Estimates for ideal, clean interfaces

crystal, functional, remark, work of separation [J/m2]
Ag(111) on ZnWO4(010) (wolframite structure), ML-predicted r2SCAN+rVV10, this method failed a lab check: a work of adhesion's change between two substrates, 0.62
Co(100) [Fm-3m] on Sr2NI(10-14) [R-3m], ML-predicted r2SCAN+rVV10, this method failed a lab check: work of separation, 0.81
PdHg(101) [P4/mmm] on Tm(0001) [P6_3/mmc], ML-predicted r2SCAN+rVV10, -, 3.17
Au(111)/Ta2O5(100), ML-predicted r2SCAN+rVV10, this method failed a lab check: a work of adhesion's change between two substrates, 0.59
AgCuS(001) [Cmcm] on Ba2NF(01-12) [R-3m], ML-predicted r2SCAN+rVV10, -, 0.96
P63mc GaN(11-20) on Fm-3m RbBr(100), ML-predicted r2SCAN+rVV10, -, 0.35
Pbcn Mo2C(111) on P42/mnm TaO2(110), ML-predicted r2SCAN+rVV10, -, 2.38
Ni(110) [Fm-3m] on Pt2Ge(10-10) [P-62m], ML-predicted r2SCAN+rVV10, -, 3.71
Pm-3n Nb3Au(111) on Pnma TiSi(001), ML-predicted r2SCAN+rVV10, -, 3.88
P63/m Ti3Se4(10-10) on P-6m2 InSe(0001), ML-predicted r2SCAN+rVV10, this method failed a lab check: work of separation, 0.63
ScGe2(021) [Cmcm] on ZrMo2(110) [Fd-3m], ML-predicted r2SCAN+rVV10, -, 3.75
HfZrO4(001) [P-1] [baddeleyite (001)] on Rb2S3(010) [Cmc2_1], ML-predicted r2SCAN+rVV10, -, 1.02
CaWO4(001) [I4_1/a] on K2Se3(010) [Cmc2_1], ML-predicted r2SCAN+rVV10, -, 0.51
Ti3O(0001) [P-31c] on SrO(100) [Fm-3m], ML-predicted r2SCAN+rVV10, this method failed a lab check: work of separation, 1.3
Al(111)/brookite-structured TiO2(001), ML-predicted r2SCAN+rVV10, this method failed a lab check: a work of adhesion's change between two substrates, 1.27
TaRuSb(110) [F-43m] on Ca4P2O(001) [I4/mmm], ML-predicted r2SCAN+rVV10, -, 1.35
Ag(111)/YAlO3(100), ML-predicted r2SCAN+rVV10, this method failed a lab check: a work of adhesion's change between two substrates, 0.9
Nb5B6(010) [Cmmm] on Nb3B2(110) [P4/mbm], ML-predicted r2SCAN+rVV10, -, 4.7
Fm-3m YSe(100) on P6/mmm ThNi2(10-11), ML-predicted r2SCAN+rVV10, -, 1.37
LaCd(110) [Pm-3m] on Mg2V2O7(001) [P-1], ML-predicted r2SCAN+rVV10, this method failed a lab check: work of separation, 1.66
Pnma Fe3C(110) on P6/mmm YCu5(11-21), ML-predicted r2SCAN+rVV10, -, 3.24
Tb(10-10) [P6_3/mmc] on HfMo2(100) [Fd-3m], ML-predicted r2SCAN+rVV10, -, 3.78
HoS(100) [Fm-3m] on NdTe(100) [Fm-3m], ML-predicted r2SCAN+rVV10, -, 0.86
PtSi(101) [Pnma] on Cu(110) [Fm-3m], ML-predicted r2SCAN+rVV10, -, 2.87